Neural-network predictions for possibly hypothetical materials (not calculations)

SrB2Se4 (Cccm, orthorhombic), (011) surface, from the bulk band edges by ML-DFT-HSE06 => ionisation energy 6.14 eV
RbNbF6 (P42/mcm, tetragonal), (102) surface, from the bulk band edges by ML-DFT-HSE06 => ionisation energy 11.09 eV